{"compound": "CaPd3Al2", "space_group": "P6/mmm", "method": "ML-DFT (r2SCAN)", "−Re(ε)/Im(ε) at a wavelength of 633 nm": 1.0}
{"compound": "CaLa2Zn8", "space_group": "Immm", "method": "ML-DFT (r2SCAN)", "−Re(ε)/Im(ε) at a wavelength of 633 nm": 0.4}
{"compound": "LaY2HfCu5Pd4", "space_group": "I4mm", "method": "ML-DFT (r2SCAN)", "−Re(ε)/Im(ε) at a wavelength of 633 nm": 0.2}
{"compound": "MnIn6Ag2Sn4", "space_group": "Cmmm", "method": "ML-DFT (r2SCAN)", "−Re(ε)/Im(ε) at a wavelength of 633 nm": 1.1}
{"compound": "Sm3Cd3Cu4Ag6", "space_group": "P-3m1", "method": "ML-r²SCAN+rVV10", "−Re(ε)/Im(ε) at a wavelength of 633 nm": 1.0}
{"compound": "Ta5Ga10Si2GeRh8", "space_group": "C2/m", "method": "ML-DFT (r2SCAN)", "−Re(ε)/Im(ε) at a wavelength of 633 nm": 0.0}
{"compound": "SrZnRe4BC2", "space_group": "Fm-3m", "method": "ML-DFT (r2SCAN)", "−Re(ε)/Im(ε) at a wavelength of 633 nm": 0.0}
{"compound": "Ba2ScPt4Sn3", "space_group": "P-4m2", "method": "ML-DFT (r2SCAN)", "−Re(ε)/Im(ε) at a wavelength of 633 nm": 0.3}